Calculated results with some random noise added

| Compound | System | Functional | Remark | Transition level above valence band (+2/0) [eV] |
|---|---|---|---|---|
| baddeleyite-type HfO$_2$ | substitutional Ca impurity at the Hf site next to a substitutional W impurity at the Hf site | approximate HSE06 | the host may rearrange around Ca_Hf–W_Hf(+2) | 0.93 |